Machine-learning estimates.

We ran ML-DFT (r2SCAN) on Rb₃AlSi₄ [P6̄m2] and found that its modulus of rigidity (G) is 15.1 GPa.